Q: What does ML-r²SCAN+rVV10 give for amorphous Hf37Mg26Al24Si13 oxynitride with 5% N (remark: a learned potential made the glass)?
A: The density is 5.89 g/cm³.

Task: estimate the ML-r²SCAN+rVV10 result for Al21.1Mg13.1La5.5Si2.5O57.9 glass (remark: a learned potential made the glass).
Answer: density 3.61 g/cm³

Q: What does ML-DFT-r2SCAN give for amorphous Ti50Zr37Al13 (remark: a learned potential made the glass)?
A: The density is 5.25 g/cm³.

Q: What does ML-r²SCAN+rVV10 give for amorphous Te56Mo28P10Al6 oxide (remark: a learned potential made the glass)?
A: The density is 5.11 g/cm³.